These calculated values have been blurred a little, so none is exact.

The approximate hybrid DFT (HSE06) prediction for the 2D migration barrier in the (0 0 1) plane of Zn migration by the interstitial mechanism in BeO (P63mc, wurtzite, charge 0) is 1.09 eV.
Method: approximate HSE06 + SOC; property: electron barrier from Cd0.375Mg0.625Te into Zn0.3125Mg0.6875Te; structure: the CdxMg1−xTe (x = 0.375)/ZnxMg1−xTe (x = 0.3125) heterojunction, coherently strained to (001)-oriented CdTe; value: 0.3 eV.
When the complex formed by a hydrogen interstitial defect and a fluorine interstitial defect in m-ZrO2 (remark: F_i–H_i can rearrange into a lower defect) is treated with approximate hybrid DFT (HSE06), the metastable charge-state transition level (0/1−) referenced to the VBM is 5.06 eV.
Approximate hybrid DFT (HSE06) puts the barrier to long-range migration in three dimensions for titanium interstitial migration in bixbyite Sc2O3 (Ia-3, cubic, 2+ charge state, unpaired electrons: 2) at about 1.8 eV.
In this work, the charge-state transition level (1−/2−) under the CBM for the complex formed by a sulfur-for-nitrogen substitution and a germanium-for-aluminum substitution in wurtzite AlN (P63mc, hexagonal) at the approximate hybrid DFT (HSE06) level is about 0.61 eV.
Turning to N migration by the interstitial mechanism in C (Fd-3m, diamond-cubic, charge 0, unpaired electrons: 1), the approximate DFT (r2SCAN) barrier to long-range migration in three dimensions amounts to about 2.06 eV.
For Te substituting for Ge or Si at the Si0.5Ge0.5/Si(111) heterointerface (1.95×10¹⁴ per cm²) (remark: the alloy is an ordered stand-in), we find the approximate hybrid DFT (HSE06) segregation energy from bulk Si to be about 0.0 eV.
